Na6V2FeAs6 (Ibam); ML-r²SCAN+rVV10; ΔE to next VB (same spin): 0.051 eV